At the ML-r²SCAN level, Ag2Lu2Se3Te [C2] shows a high-frequency dielectric constant ε∞ (r2SCAN) of 8.1.
According to ML-r2SCAN+rVV10, a film of rock-salt LiF(100) on tetragonal CuInS2(101) (remark: this method failed a lab check) has a work of separation per unit area of 0.21 J m⁻².